Neural-network predictions (not calculations).

[ML-DFT-r2SCAN] Li4Zn2P2S (P-3m1): static dielectric constant = 15
[ML-DFT-r2SCAN] strontium beryllium hafnium nitride SrBeHf2N4 (Cmcm): modulus of rigidity (G) = 124 GPa
[ML-DFT-HSE06] RaSn2O2(PO4)2(120) (P21/c), from the bulk band edges: ionisation energy = 8.6 eV
[ML-DFT-r2SCAN] barium scandium vanadium oxide Ba2ScVO6 (Fm-3m): electron effective mass = 1.0 m0
[ML-r2SCAN with hybrid band edges] amorphous GeNbN3 on SiGe (remark: a learned potential made the glass; this method failed a lab check): conduction band offset (CBO, GeNbN3 minus SiGe) = 0.3 eV
[ML-r2SCAN+U+rVV10] Mn2Sn2O5 (P-1), (10-1) surface: ionisation energy = 4.7 eV
[ML-r2SCAN+rVV10] melt-quenched amorphous Si0.55Ca0.45O1.55 (remark: a learned potential made the glass): E-modulus = 71 GPa
[ML-DFT-r2SCAN] strontium gallium nitride Sr6GaN5 (P-3), 300 K: kL (no isotope scattering) = 3.1 W/m·K